Surrogate-model predictions

When cubic CuI(110) on monoclinic As$_2$S$_3$(010) is calculated with surrogate r2SCAN+rVV10, the separation work is 0.3 J/m2.
When tetragonal TaRu(101) on L12 ScRh$_3$(110) is calculated with surrogate r2SCAN+rVV10, the separation work is 5 J/m2.
We ran surrogate r2SCAN+rVV10 on hexagonal YSi$_2$(10$\bar{1}$1) on B32 LiGa(111) and found that its separation work is 1.2 J/m2.
We ran surrogate r2SCAN+rVV10 on chalcopyrite CuAlTe$_2$(001) on orthorhombic InS(100) and found that its separation work is 0.2 J/m2.
We ran surrogate r2SCAN+rVV10 on Pm-3m LaCd(111) on R-3m Ba3V2O8(0001) (remark: this method failed a lab check: work of separation) and found that its separation work is 1.3 J/m2.
We ran surrogate r2SCAN+rVV10 on tetragonal WB(001) on cubic ScSb(100) and found that its separation work is 1.8 J/m2.
When marcasite-type NiSb$_2$(101) on hexagonal TaB$_2$(10$\bar{1}$2) is calculated with surrogate r2SCAN+rVV10, the separation work is 2.3 J/m2.
We ran surrogate r2SCAN+rVV10 on hexagonal ZrNi$_3$(10$\bar{1}$0) on bct In(001) and found that its separation work is 2.9 J/m2.
We ran surrogate r2SCAN+rVV10 on rutile-type RuO$_2$(101) on anticotunnite Cs$_2$S(101) (remark: this method failed a lab check: work of separation) and found that its separation work is 0.6 J/m2.
When face-centered cubic Pt(111) on cubic OsSi(100) is calculated with surrogate r2SCAN+rVV10 (remark: this method failed a lab check: work of separation), the separation work is 4.4 J/m2.
When I4/m Ti5Se4(110) on Pnma PdGe(101) is calculated with surrogate r2SCAN+rVV10, the separation work is 1.5 J/m2.
We ran surrogate r2SCAN+rVV10 on CrB-type TaB(010) on hexagonal Tb(0001) and found that its separation work is 4.1 J/m2.
We ran surrogate r2SCAN+rVV10 on orthorhombic Ru$_2$Si(001) on hexagonal GdInO$_3$(11$\bar{2}$0) (remark: this method failed a lab check: work of separation) and found that its separation work is 1.8 J/m2.
We ran surrogate r2SCAN+rVV10 on cubic CoGa(110) on orthorhombic CoGe$_2$(110) and found that its separation work is 2.7 J/m2.
When cubic Mg$_3$NF$_3$(100) on monoclinic BiSe$_2$(100) is calculated with surrogate r2SCAN+rVV10, the separation work is 0.6 J/m2.
We ran surrogate r2SCAN+rVV10 on tetragonal NbRu(111) on tetragonal Zr$_2$Si(101) and found that its separation work is 4.3 J/m2.
We ran surrogate r2SCAN+rVV10 on monoclinic Ir$_4$Si$_5$(001) on cubic SrS(100) (remark: this method failed a lab check: work of separation) and found that its separation work is 0.9 J/m2.
We ran surrogate r2SCAN+rVV10 on t-ZrO$_2$(101) on cubic TbNiSb(110) and found that its separation work is 1.4 J/m2.
When β-Co(100) on rhombohedral Ba$_2$NF(10$\bar{1}$4) is calculated with surrogate r2SCAN+rVV10 (remark: this method failed a lab check: work of separation), the separation work is 1.8 J/m2.
We ran surrogate r2SCAN+rVV10 on R-3m Sr3P2O8(01-12) on Fd-3m Bi2Sn2O7(110) and found that its separation work is 0.9 J/m2.
When CrSi2-type NbGe$_2$(10$\bar{1}$0) on tetragonal Pt$_2$Si(101) is calculated with surrogate r2SCAN+rVV10, the separation work is 2.8 J/m2.
When CsCl-type TbMg(100) on L12 TmIn$_3$(110) is calculated with surrogate r2SCAN+rVV10, the separation work is 2.3 J/m2.
We ran surrogate r2SCAN+rVV10 on Pnma PtGe(001) on Imm2 Cu2SnTe3(010) and found that its separation work is 1.1 J/m2.
We ran surrogate r2SCAN+rVV10 on P3121 BaZnO2(01-12) on F-43m TiCoSb(110) and found that its separation work is 2 J/m2.